Machine-learning estimates, not calculations

Fm-3m Ag (100)/P6/mmm HfB2 (11-20) / ML-predicted r2SCAN+rVV10 / work of separation 2.73 J/m²
delafossite-type PtCoO2 (11−20) covered by Ga (010) / ML-predicted r2SCAN+rVV10 (remark: this method has passed no lab check, and failed one on pairs that react) / work of separation 2.54 J/m²
I4/mmm TiAl3(001) on Fm-3m Cu(111) / ML-predicted r2SCAN+rVV10 / work of separation 3.45 J/m²
Fm-3m LuS(100) on Fd-3m YNi2(100) / ML-predicted r2SCAN+rVV10 / work of separation 1.94 J/m²
P212121 BaSiO3(001) on R-3 La4Ti3O12(01-12) / ML-predicted r2SCAN+rVV10 / work of separation 1.17 J/m²
Pnma SrCaSn (100)/R-3m CaCN2 (01-12) / ML-predicted r2SCAN+rVV10 / work of separation 0.7 J/m²
Im-3m Cr (100)/R3m NiS (11-20) / ML-predicted r2SCAN+rVV10 / work of separation 3.73 J/m²
R-3 ZnGeO3 (0001)/F-43m CuI (111)B / ML-predicted r2SCAN+rVV10 / work of separation 0.44 J/m²
Ni(001) on NaTaO3(001) (orthorhombic perovskite structure) / ML-predicted r2SCAN+rVV10 (remark: this method failed a lab check: a work of adhesion's change between two substrates) / work of separation 1.37 J/m²
I-42d AgGaSe2 (103)/P4/nmm LaOF (100) / ML-predicted r2SCAN+rVV10 / work of separation 0.58 J/m²
R-3m Pt2Te3(0001) on I4/mcm TlInSe2(100) / ML-predicted r2SCAN+rVV10 (remark: this method failed a lab check: work of separation) / work of separation 0.29 J/m²
P4/mmm PdHg (101)/Fm-3m NbC (100) / ML-predicted r2SCAN+rVV10 / work of separation 1.86 J/m²
Sr(001) on Al-ended Ti2AlN(0001) (211 MAX structure) / ML-predicted r2SCAN+rVV10 (remark: this method has passed no lab check, and failed one on pairs that react) / work of separation 1.29 J/m²
I4/mmm Pt2Si(101) on Fm-3m Ag(100) / ML-predicted r2SCAN+rVV10 / work of separation 2.29 J/m²
C2/m Ni3Sn4 (100)/P4/mmm CuAu (110) / ML-predicted r2SCAN+rVV10 / work of separation 2.52 J/m²
Fm-3m Mg2Ge (111)/Fd-3m Ge (110) / ML-predicted r2SCAN+rVV10 / work of separation 1.02 J/m²